Task: estimate the ML-r2SCAN with HSE06 band edges result for Ga replacing Sn (GaSn) in SnNiHf in F-43m (Δμ at the growth limit of lowest defect ΔHf) (remark: further charges may be stable).
Answer: defect formation enthalpy with the Fermi energy at midgap 0.4 eV

Q: What does ML-r2SCAN give for a (0 2 1)-oriented surface of Ti2HfC in Cmmm?
A: The work function is 3.8 eV.